Approximate values from a learned model for known or invented materials (not simulated directly).

compound; method; remark; static dielectric constant
glassy NbGeTiSiOx (Nb:Ge:Ti:Si = 29:27:27:17); ML-r2SCAN; a learned potential made the glass; 12.2
glassy Si-Ba-P-O-N (cation ratio Si:Ba:P = 73:14:13, N/(N+O) = 0.44); ML-r2SCAN; a learned potential made the glass; 7.7
glassy AlTaPLiOx (Al:Ta:P:Li = 57:20:16:7); ML-r2SCAN; a learned potential made the glass; 8.7
glassy As–Te–Se (17 at.% As, 45 at.% Te and 38 at.% Se); ML-r2SCAN; a learned potential made the glass; 22.2
glassy SiPCaOx (Si:P:Ca = 65:20:15); ML-r2SCAN; a learned potential made the glass; 5.07
amorphous Ge20As25Se39S16; ML-r2SCAN; a learned potential made the glass; 9.4
glassy SiBAlOx (Si:B:Al = 51:26:23); ML-r2SCAN; a learned potential made the glass; 4.27
glassy Al–Se (73 at.% Al and 27 at.% Se); ML-r2SCAN; a learned potential made the glass; 12.5
glassy In-Sn-Ga-O (cation ratio In:Sn:Ga = 65:29:6); ML-r2SCAN; a learned potential made the glass; 15.6
glassy B0.511N0.489:H (8 at.% H, density 2.975 g/cm³); ML-r2SCAN; a learned potential made the glass; 8.3
glassy Si-B-O-N (cation ratio Si:B = 62:38, N/(N+O) = 0.48); ML-r2SCAN; a learned potential made the glass; 5.21
amorphous Zn64Si25Nb11 oxide; ML-r2SCAN; a learned potential made the glass; 11.3
glassy HfBaAlOx (Hf:Ba:Al = 65:26:9); ML-r2SCAN; a learned potential made the glass; 15.8
glassy niobium tungsten oxide (W/(Nb+W) = 0.11); ML-r2SCAN; a learned potential made the glass; 21.6
glassy SiBGeOx (Si:B:Ge = 44:29:27); ML-r2SCAN; a learned potential made the glass; 4.18
glassy ZrTiLaOx (Zr:Ti:La = 45:44:11); ML-r2SCAN; a learned potential made the glass; 26.0
glassy InGeSnHfOx (In:Ge:Sn:Hf = 53:26:15:6); ML-r2SCAN; a learned potential made the glass; 14.2
glassy SiBMgOx (Si:B:Mg = 69:17:14); ML-r2SCAN; a learned potential made the glass; 4.44
amorphous Ga43Zr36K21 oxide; ML-r2SCAN; a learned potential made the glass; 13.5
glassy Sn–Ga–Se (28 at.% Sn, 22 at.% Ga and 50 at.% Se); ML-r2SCAN; a learned potential made the glass; 22.9
glassy SiAlLaOx (Si:Al:La = 56:31:13); ML-r2SCAN; a learned potential made the glass; 7.25
glassy ZnZrGeWOx (Zn:Zr:Ge:W = 45:25:15:15); ML-r2SCAN; a learned potential made the glass; 14.9
glassy Hf–Mo–H (69 at.% Hf, 14 at.% Mo and 17 at.% H, density 2.334 g/cm³); ML-r2SCAN; a learned potential made the glass; 17.0
glassy Y–Si–H (26 at.% Y, 66 at.% Si and 8 at.% H, density 2.318 g/cm³); ML-r2SCAN; a learned potential made the glass; 17.4
glassy ZnHfZrOx (Zn:Hf:Zr = 55:26:19); ML-r2SCAN; a learned potential made the glass; 17.7
glassy Si0.865N0.135:H (11 at.% H, density 1.966 g/cm³); ML-r2SCAN; a learned potential made the glass; 12.7
glassy Si–N–O–H (64 at.% Si, 20 at.% N, 4 at.% O and 12 at.% H, density 2.135 g/cm³); ML-r2SCAN; a learned potential made the glass; 11.3
glassy Sr-Si-O-N (cation ratio Sr:Si = 72:28, N/(N+O) = 0.5); ML-r2SCAN; a learned potential made the glass; 14.3
glassy Si-Y-O-N (cation ratio Si:Y = 50:50, N/(N+O) = 0.15); ML-r2SCAN; a learned potential made the glass; 12.0
glassy titanium lead oxide (Pb/(Ti+Pb) = 0.09); ML-r2SCAN; a learned potential made the glass; 32.8
glassy SiBAlTiOx (Si:B:Al:Ti = 65:14:12:9); ML-r2SCAN; a learned potential made the glass; 4.54
glassy hafnium germanium oxide (Ge/(Hf+Ge) = 0.32); ML-r2SCAN; a learned potential made the glass; 14.7